Estimated by a model fitted to DFT

Compound & System & Method & Remark & Result \\
\hline
A-lanthanum sesquioxide & oxygen-site carbon neighboring a vanadium interstitial & surrogate HSE06 & shallow levels aren't counted & trap level Et − Ev (-/2-) 4.76 eV \\
α-Al2O3 & 1NN complex of substitutional Hf on the Al site with Y at a site normally held by Al & ML-estimated HSE06 & - & binding energy of the pair in charge state -1 0.87 eV \\